Calculated results with some random noise added

[approximate HSE06] In0.5Ga0.5As, with In and Ga in alternate (001) planes (the real alloy is mostly random), Sn_In-V_In pair (remark: Sn_In–v_In can rearrange into a lower defect): -1/-2 level relative to the VBM = 0.64 eV
[approximate HSE06] 4H-SiC, O substituting for C beside Mg substituting for Si (remark: at or just beyond a band edge in HSE06): transition level above valence band (+2/+1) = -0.48 eV